Surrogate-model predictions

Task: estimate the estimated r²SCAN+rVV10 result for orthorhombic ZrPtGe(001) with an orthorhombic PtGe2(101) overlayer.
Answer: work of separation W_sep 2.42 J/m^2

Q: What does estimated r²SCAN+rVV10 give for R-3 La4Ti3O12(01-12) on Ibam SiS2(100)?
A: The work of separation W_sep is 0.24 J/m^2.

Task: estimate the estimated r²SCAN+rVV10 result for orthorhombic CsS(010) with a cubic LiF(100) overlayer.
Answer: work of separation W_sep 0.17 J/m^2

Q: What does estimated r²SCAN+rVV10 give for cubic YbIn(110) with a cubic Nb(110) overlayer?
A: The work of separation W_sep is 2.77 J/m^2.

Q: What does estimated r²SCAN+rVV10 give for cubic LaB6(111) with a cubic ZrB12(111) overlayer?
A: The work of separation W_sep is 3.68 J/m^2.

Task: estimate the estimated r²SCAN+rVV10 result for the O-terminated PdCoO2(0001)–Ni(001) interface (remark: this method has passed no lab check, and failed one on pairs that react).
Answer: work of separation W_sep 4.23 J/m^2

Task: estimate the estimated r²SCAN+rVV10 result for rhombohedral KLaTe2(11-20) with a cubic CoGa(110) overlayer (remark: this method failed a lab check: work of separation).
Answer: work of separation W_sep 0.98 J/m^2

Task: estimate the estimated r²SCAN+rVV10 result for tetragonal Mn3Ga(001) with a tetragonal Zr2Ni(110) overlayer.
Answer: work of separation W_sep 3.47 J/m^2

Task: estimate the estimated r²SCAN+rVV10 result for Fm-3m NiO(100) on R-3m CuRhO2(01-12).
Answer: work of separation W_sep 2.28 J/m^2

Task: estimate the estimated r²SCAN+rVV10 result for Au(001) on TiSi-ended Ti5Si3(0001) (Mn5Si3 structure) (remark: this method has passed no lab check, and failed one on pairs that react).
Answer: work of separation W_sep 2.77 J/m^2

Q: What does estimated r²SCAN+rVV10 give for monoclinic Pt5Se4(001) with an orthorhombic ZrSi2(010) overlayer?
A: The work of separation W_sep is 2.64 J/m^2.

Task: estimate the estimated r²SCAN+rVV10 result for La(111) on PtSi(111) (MnP structure) (remark: this method has passed no lab check, and failed one on pairs that react).
Answer: work of separation W_sep 3.11 J/m^2